# Machine-learning estimates for known or invented materials (not calculations)

- In2SnO5 [Cmcm], V on In's site, in the growth that favours it most: ML-r²SCAN with HSE06 band edges (remark: further charges may be stable) formation energy E$_{f}$ of the defect with charge 0 for a Fermi level at the top of the valence band 0.40 eV
- MgCdPo2 [Pmc21], Mg on Cd's site, in the growth that favours it most: ML-r²SCAN+rVV10 with HSE06 band edges (remark: further charges may be stable) formation energy E$_{f}$ of the defect with charge 0 for a Fermi level at the top of the valence band -0.04 eV
- cubic CdO [Fm$\bar{3}$m, cubic], Li interstitial, Δμ at the growth limit of lowest defect ΔH$_{f}$: ML-r²SCAN with HSE06 band edges (remark: further charges may be stable) formation energy E$_{f}$ of the defect with charge 0 for a Fermi level at the top of the valence band 0.52 eV
- Ca6Sb2AsP [P21/c], Te on Sb's site, in the growth that favours it most: ML-r²SCAN+rVV10 with HSE06 band edges (remark: further charges may be stable) formation energy E$_{f}$ of the defect with charge 0 for a Fermi level at the top of the valence band 1.34 eV
- Ag2Al2Se3S [C2], Se vacancy, in the growth that favours it most: ML-r²SCAN with HSE06 band edges (remark: further charges may be stable) formation energy E$_{f}$ of the defect with charge 0 for a Fermi level at the top of the valence band 2.17 eV
- orthorhombic PtF$_{4}$ [Fdd2, orthorhombic], Li interstitial, Δμ at the growth limit of lowest defect ΔH$_{f}$: ML-r²SCAN with HSE06 band edges (remark: further charges may be stable) formation energy E$_{f}$ of the defect with charge 0 for a Fermi level at the top of the valence band 1.05 eV
- monoclinic BaPd$_{2}$S$_{4}$ [P2$_{1}$/m, monoclinic], Hg substituting for S, Δμ at the growth limit of lowest defect ΔH$_{f}$: ML-r²SCAN with HSE06 band edges (remark: further charges may be stable) formation energy E$_{f}$ of the defect with charge 0 for a Fermi level at the top of the valence band 0.91 eV
- monoclinic Dy$_{2}$O$_{3}$ [C2/m, monoclinic], N substituting for O, Δμ at the growth limit of lowest defect ΔH$_{f}$: ML-r²SCAN with HSE06 band edges (remark: further charges may be stable) formation energy E$_{f}$ of the defect with charge 0 for a Fermi level at the top of the valence band 1.77 eV
- Ag3TaTe4 [P-43m], Ag vacancy, in the growth that favours it most: ML-r²SCAN+rVV10 with HSE06 band edges (remark: further charges may be stable) formation energy E$_{f}$ of the defect with charge 0 for a Fermi level at the top of the valence band 0.92 eV
- Sr3AlSb3 [Cmce], Tb on Al's site, in the growth that favours it most: ML-r²SCAN+rVV10 with HSE06 band edges (remark: further charges may be stable) formation energy E$_{f}$ of the defect with charge 0 for a Fermi level at the top of the valence band 1.16 eV
- monoclinic Sr$_{2}$Zn$_{2}$As$_{3}$ [C2/m, monoclinic], N substituting for As, Δμ at the growth limit of lowest defect ΔH$_{f}$: ML-r²SCAN with HSE06 band edges (remark: further charges may be stable) formation energy E$_{f}$ of the defect with charge 0 for a Fermi level at the top of the valence band 2.27 eV
- monoclinic Sr$_{2}$Bi$_{2}$O$_{2}$S$_{3}$ [C2/m, monoclinic], F substituting for O, Δμ at the growth limit of lowest defect ΔH$_{f}$: ML-r²SCAN with HSE06 band edges (remark: further charges may be stable) formation energy E$_{f}$ of the defect with charge 0 for a Fermi level at the top of the valence band 1.39 eV
- rhombohedral MgBe$_{3}$Se$_{4}$ [R3m, rhombohedral], antisite Mg on the Se sublattice, Δμ at the growth limit of lowest defect ΔH$_{f}$: ML-r²SCAN with HSE06 band edges (remark: further charges may be stable) formation energy E$_{f}$ of the defect with charge 0 for a Fermi level at the top of the valence band 3.41 eV
- orthorhombic CdSc$_{2}$O$_{4}$ [Pna2$_{1}$, orthorhombic], In substituting for Cd, Δμ at the growth limit of lowest defect ΔH$_{f}$: ML-r²SCAN with HSE06 band edges (remark: further charges may be stable) formation energy E$_{f}$ of the defect with charge 0 for a Fermi level at the top of the valence band 1.14 eV
- CdMg4Se5 [I-4m2], interstitial Se, in the growth that favours it most: ML-r²SCAN with HSE06 band edges (remark: further charges may be stable) formation energy E$_{f}$ of the defect with charge 0 for a Fermi level at the top of the valence band 1.63 eV
- tetragonal Mg$_{2}$Cd$_{3}$Se$_{5}$ [I$\bar{4}$m2, tetragonal], Er substituting for Cd, Δμ at the growth limit of lowest defect ΔH$_{f}$: ML-r²SCAN+rVV10 with HSE06 band edges (remark: further charges may be stable) formation energy E$_{f}$ of the defect with charge 0 for a Fermi level at the top of the valence band 1.62 eV
- ZnBa4O5 [C2/m], Zn on Ba's site, in the growth that favours it most: ML-r²SCAN with HSE06 band edges (remark: further charges may be stable) formation energy E$_{f}$ of the defect with charge 0 for a Fermi level at the top of the valence band 1.38 eV
- Mg6Se5S [C2/m], Al on Mg's site, in the growth that favours it most: ML-r²SCAN with HSE06 band edges (remark: further charges may be stable) formation energy E$_{f}$ of the defect with charge 0 for a Fermi level at the top of the valence band 1.29 eV
- Zr3Sn2Se8 [C2/m], N on Se's site, in the growth that favours it most: ML-r²SCAN+rVV10 with HSE06 band edges (remark: further charges may be stable) formation energy E$_{f}$ of the defect with charge 0 for a Fermi level at the top of the valence band 1.29 eV
- RaS [Fm-3m], Co on Ra's site, in the growth that favours it most: ML-r²SCAN with HSE06 band edges (remark: further charges may be stable) formation energy E$_{f}$ of the defect with charge 0 for a Fermi level at the top of the valence band 1.97 eV
- kesterite AgCuZnSnSe$_{4}$, vacant Cu site, Δμ at the growth limit of lowest defect ΔH$_{f}$: ML-r²SCAN+rVV10 with HSE06 band edges (remark: further charges may be stable) formation energy E$_{f}$ of the defect with charge 0 for a Fermi level at the top of the valence band 0.64 eV
- orthorhombic HgP$_{2}$ [Pna2$_{1}$, orthorhombic], Te substituting for P, Δμ at the growth limit of lowest defect ΔH$_{f}$: ML-r²SCAN with HSE06 band edges (remark: further charges may be stable) formation energy E$_{f}$ of the defect with charge 0 for a Fermi level at the top of the valence band 1.64 eV
- cubic ZnY$_{2}$O$_{4}$ [Fd$\bar{3}$m, cubic], antisite Y on the Zn sublattice, Δμ at the growth limit of lowest defect ΔH$_{f}$: ML-r²SCAN with HSE06 band edges (remark: further charges may be stable) formation energy E$_{f}$ of the defect with charge 0 for a Fermi level at the top of the valence band 1.91 eV
- triclinic Lu$_{5}$GaS$_{9}$ [P$\bar{1}$, triclinic], Mn substituting for Ga, Δμ at the growth limit of lowest defect ΔH$_{f}$: ML-r²SCAN with HSE06 band edges (remark: further charges may be stable) formation energy E$_{f}$ of the defect with charge 0 for a Fermi level at the top of the valence band 0.79 eV
- Cu2HgGeS4 [I-42m], Cu on Hg's site, in the growth that favours it most: ML-r²SCAN with HSE06 band edges (remark: further charges may be stable) formation energy E$_{f}$ of the defect with charge 0 for a Fermi level at the top of the valence band 0.72 eV
- tetragonal In$_{2}$Se$_{3}$ [I4$_{1}$/amd, tetragonal], H interstitial, Δμ at the growth limit of lowest defect ΔH$_{f}$: ML-r²SCAN with HSE06 band edges (remark: further charges may be stable) formation energy E$_{f}$ of the defect with charge 0 for a Fermi level at the top of the valence band 1.23 eV
- CuBS2 [I-42d], B vacancy, in the growth that favours it most: ML-r²SCAN with HSE06 band edges (remark: further charges may be stable) formation energy E$_{f}$ of the defect with charge 0 for a Fermi level at the top of the valence band 2.44 eV
- Zn2SnSiSb4 [I-4], Sn on Zn's site, in the growth that favours it most: ML-r²SCAN with HSE06 band edges (remark: further charges may be stable) formation energy E$_{f}$ of the defect with charge 0 for a Fermi level at the top of the valence band 1.56 eV
- tetragonal BaSe$_{3}$ [P$\bar{4}$2$_{1}$m, tetragonal], Sb substituting for Se, Δμ at the growth limit of lowest defect ΔH$_{f}$: ML-r²SCAN+rVV10 with HSE06 band edges (remark: further charges may be stable) formation energy E$_{f}$ of the defect with charge 0 for a Fermi level at the top of the valence band 1.23 eV
- La3Cu3Bi4 [I-43d], Zr on La's site, in the growth that favours it most: ML-r²SCAN+rVV10 with HSE06 band edges (remark: further charges may be stable) formation energy E$_{f}$ of the defect with charge 0 for a Fermi level at the top of the valence band 1.30 eV
- BaZnTe2O7 [Ama2, No. 40], N atom occupying an O lattice site, defect formation energy minimized over growth conditions: ML-r²SCAN with HSE06 band edges (remark: further charges may be stable) formation energy E$_{f}$ of the defect with charge 0 for a Fermi level at the top of the valence band 3.91 eV
- cubic Mg$_{2}$NF [Fd$\bar{3}$m, cubic], interstitial N, Δμ at the growth limit of lowest defect ΔH$_{f}$: ML-r²SCAN with HSE06 band edges (remark: further charges may be stable) formation energy E$_{f}$ of the defect with charge 0 for a Fermi level at the top of the valence band 3.94 eV